{"compound": "LiIn3AlP3TeS", "space_group": "Imm2", "system": "(132) surface, from the bulk band edges", "method": "ML-hybrid DFT (HSE06)", "conduction band minimum below the vacuum level [eV]": 3.89}
{"compound": "BaBrCl", "space_group": "Pnma", "system": "(001) surface, from the bulk band edges", "method": "ML-r²SCAN+rVV10", "conduction band minimum below the vacuum level [eV]": 1.34}
{"compound": "Pt2SnS6(201) surface", "space_group": "C2/m", "system": "from the bulk band edges", "method": "ML-hybrid DFT (HSE06)", "conduction band minimum below the vacuum level [eV]": 4.62}
{"compound": "B1 NaH(110) surface", "system": "from the bulk band edges", "method": "ML-DFT (r2SCAN)", "conduction band minimum below the vacuum level [eV]": 0.58}
{"compound": "FeOF2(010) surface", "space_group": "P1", "system": "from the bulk band edges", "method": "ML-r²SCAN+U", "conduction band minimum below the vacuum level [eV]": 6.72}
{"compound": "Sc2WO6", "space_group": "P42/mnm", "system": "(101) surface, from the bulk band edges", "method": "ML-DFT (r2SCAN)", "conduction band minimum below the vacuum level [eV]": 3.95}
{"compound": "LuMoO3(201) surface", "space_group": "Pnma", "system": "from the bulk band edges", "method": "ML-r²SCAN+U", "conduction band minimum below the vacuum level [eV]": 1.99}
{"compound": "Al2SbAs(110) surface", "space_group": "I-42d", "system": "from the bulk band edges", "method": "ML-hybrid DFT (HSE06)", "conduction band minimum below the vacuum level [eV]": 3.58}
{"compound": "CsNdTe2(100) surface", "space_group": "Fd-3m", "system": "from the bulk band edges", "method": "ML-hybrid DFT (HSE06)", "remark": "4f levels left out", "conduction band minimum below the vacuum level [eV]": 2.82}
{"compound": "SrZn2As2", "space_group": "P-3m1", "system": "(10-11) surface, from the bulk band edges", "method": "ML-hybrid DFT (HSE06)", "conduction band minimum below the vacuum level [eV]": 2.75}
{"compound": "K2SeCOBr5(011) surface", "space_group": "Pnma", "system": "from the bulk band edges", "method": "ML-r²SCAN+rVV10", "conduction band minimum below the vacuum level [eV]": 4.13}
{"compound": "Zn4CdS5(10-10) surface", "space_group": "P3m1", "system": "from the bulk band edges", "method": "ML-DFT (r2SCAN)", "conduction band minimum below the vacuum level [eV]": 4.02}
{"compound": "Ba2Ge2Sb2O11", "space_group": "Pc", "system": "(100) surface, from the bulk band edges", "method": "ML-hybrid DFT (HSE06)", "conduction band minimum below the vacuum level [eV]": 3.32}
{"compound": "CuS2O5", "space_group": "C2/c", "system": "(010) surface, from the bulk band edges", "method": "ML-DFT (r2SCAN)", "conduction band minimum below the vacuum level [eV]": 5.41}
{"compound": "Sc2Te5S13(010) surface", "space_group": "P-1", "system": "from the bulk band edges", "method": "ML-hybrid DFT (HSE06)", "conduction band minimum below the vacuum level [eV]": 4.51}
{"compound": "Gd2Y4O9(100) surface", "space_group": "P-1", "system": "from the bulk band edges", "method": "ML-hybrid DFT (HSE06)", "conduction band minimum below the vacuum level [eV]": 0.21}
{"compound": "CaSnO2S(110) surface", "space_group": "P4mm", "system": "from the bulk band edges", "method": "ML-hybrid DFT (HSE06)", "conduction band minimum below the vacuum level [eV]": 5.70}
{"compound": "Na3TiP3O9N(01-1) surface", "space_group": "P1", "system": "from the bulk band edges", "method": "ML-hybrid DFT (HSE06)", "conduction band minimum below the vacuum level [eV]": 2.26}
{"compound": "CaF2(010) surface", "space_group": "Pbcn", "system": "from the bulk band edges", "method": "ML-hybrid DFT (HSE06)", "conduction band minimum below the vacuum level [eV]": -0.09}
{"compound": "AgFe(SeO4)2", "space_group": "C2/m", "system": "(101) surface, from the bulk band edges", "method": "ML-r²SCAN+U", "conduction band minimum below the vacuum level [eV]": 6.24}
{"compound": "BaSe", "space_group": "Fm-3m", "system": "(100) surface, from the bulk band edges", "method": "ML-r²SCAN+rVV10", "conduction band minimum below the vacuum level [eV]": 2.33}
{"compound": "Ca2RhTaO6", "space_group": "P21/c", "system": "(011) surface, from the bulk band edges", "method": "ML-DFT (r2SCAN)", "conduction band minimum below the vacuum level [eV]": 3.19}
{"compound": "Ag3PS4(010) surface", "space_group": "Pmn21", "system": "from the bulk band edges", "method": "ML-hybrid DFT (HSE06)", "conduction band minimum below the vacuum level [eV]": 3.87}
{"compound": "Rb2LaCeS4(001) surface", "space_group": "P2/m", "system": "from the bulk band edges", "method": "ML-hybrid DFT (HSE06)", "conduction band minimum below the vacuum level [eV]": 0.30}